compound & space group & method & hole mass [m_e] \\
\hline
SnIr(PO4)2 & #12 & ML-r2SCAN & 4.4 \\
Ba3Mo2O6N2 & Imm2 & ML-r2SCAN & 1.71 \\
CsHgAsO4 & P-1 & ML-r2SCAN & 4.9 \\
Rb2YScF8 & #99 & ML-r2SCAN & 12.4 \\
Cs2RbLuF6 & Fm-3m & ML-r2SCAN & 9.7 \\
Li2ThTe3 & #12 & ML-r2SCAN+rVV10 & 0.95 \\
CsLiCeSe3 & #11 & ML-r2SCAN+rVV10 & 3.5 \\
NaBaY(BO3)2 & #100 & ML-r2SCAN & 1.84 \\
Pu2(PO4)2(SeO4) & Cc & ML-r2SCAN & 15.9 \\
Rb2TlPuCl6 & #14 & ML-r2SCAN+U & 30.2 \\
KLi4FeH7 & #10 & ML-r2SCAN & 19.5 \\
GdRhTe & F-43m & ML-r2SCAN+rVV10 & 0.288 \\